Predictions of a model fitted to DFT for possibly hypothetical materials (not first-principles results)

When a Li$_3$Cd$_4$VS$_8$(100) slab (space group #81) (from the bulk band edges) is calculated with ML-DFT-HSE06, the ionization potential (IP) is 6.5 eV.
We ran ML-DFT-r2SCAN on the (10$\bar{2}$) surface plane of lithium tetrachloroaluminate (LiAlCl$_4$) (space group #14) (from the bulk band edges) and found that its ionization potential (IP) is 8.4 eV.
We ran ML-DFT-r2SCAN on the (110) surface of C10H9NO3S (space group P-1) (from the bulk band edges) and found that its ionization potential (IP) is 5.8 eV.
When the (100) surface of SrSnO3 (space group P21/c) (from the bulk band edges) is calculated with ML-DFT-HSE06, the ionization potential (IP) is 7.2 eV.
When a Ca$_2$SnTe$_3$(011) slab (space group #71) (from the bulk band edges) is calculated with ML-r2SCAN+rVV10, the ionization potential (IP) is 4.5 eV.
When a KAl$_7$Si$_2$F$_{30}$(2$\bar{1}$$\bar{1}$5) slab (space group #147) (from the bulk band edges) is calculated with ML-DFT-HSE06, the ionization potential (IP) is 11.9 eV.
We ran ML-DFT-HSE06 on a Rb$_3$In(IO$_3$)$_6$(001) slab (space group #2) (from the bulk band edges) and found that its ionization potential (IP) is 6.6 eV.
We ran ML-DFT-HSE06 on the (100) surface plane of strontium telluride (SrTe) (space group #225) (from the bulk band edges) and found that its ionization potential (IP) is 4.9 eV.